Q: What does ML-r2SCAN+rVV10 give for trigonal CsNaAg$_2$Po$_2$ (P$\bar{3}$m1, #164)?
A: The heat of formation is -0.57 eV atom⁻¹.

Q: What does ML-r2SCANh give for orthorhombic Gd$_{11}$LuAl$_{20}$O$_{48}$ (F222, #22)?
A: The estimated band-gap energy is 5.75 eV.

Task: estimate the ML-r2SCAN+rVV10 result for orthorhombic C$_5$H$_6$O$_3$ (P2$_1$2$_1$2$_1$, #19).
Answer: bulk modulus B 14.5 GPa

Q: What does ML-r2SCAN and r2SCAN+rVV10 give for orthorhombic Bi$_4$Te$_3$O$_3$ (Pna2$_1$, #33)?
A: The ε$_∞$ is 14.6.

Task: estimate the ML-r2SCAN+rVV10 result for the Pt(111)/ML SnSe junction.
Answer: W$_{ad}$ (unrelaxed) 1.91 J/m2

Task: estimate the ML-r²SCAN result for crystalline Hf3Ni on amorphous HfO2 (remark: a learned potential made the glass).
Answer: W$_{sep}$ (unrelaxed) 4.05 J/m2

Task: estimate the ML-HSE06 result for orthorhombic ScAl$_3$Cu$_2$Mo$_4$O$_{19}$ (I222, #23).
Answer: estimated band-gap energy 2.41 eV

Q: What does ML-r²SCAN give for glassy (SiO$_2$)$_{0.876}$(La$_2$O$_3$)$_{0.124}$ (remark: a learned potential made the glass)?
A: The energy of formation (E$_{form}$) is -3.09 eV atom⁻¹.

Task: estimate the ML-r2SCAN+rVV10 result for glassy (B$_2$O$_3$)$_{0.667}$(SiO$_2$)$_{0.167}$(ZnO)$_{0.167}$ (remark: a learned potential made the glass).
Answer: density 2.19 g cm⁻³

Task: estimate the ML-r²SCAN result for a TiIr$_3$/GaAs(110) stack.
Answer: interface energy per unit area 0.84 J/m2

Task: estimate the ML-r2SCAN+rVV10 result for the (11-20) surface of BaZnSn2TeAu (R3m).
Answer: surface energy per unit area 0.56 J/m2

Q: What does ML-r2SCAN+rVV10 give for P41212 Ti5Si4(001) on F-43m NiMnSb(110) (remark: this method failed a lab check)?
A: The work of interfacial separation is 2.91 J/m2.